Machine-learning estimates, not calculations

compound, space group, system, functional, result
beta-Ga2O3, No. 12, substitutional Mo impurity at the Ga site next to a Ga monovacancy, ML-predicted DFT-HSE06, binding energy E_b for (Mo(Ga)–V(Ga))^• formed from Mo(Ga)^•• + V(Ga)′ (isolated defects minus complex) 2.12 eV
monoclinic ZrO2, -, substitutional Si impurity at the O site next to a substitutional W impurity at the Zr site, estimated DFT-HSE06, binding energy E_b for Fermi level at the host's own trapped hole's level (isolated defects minus complex) -1.67 eV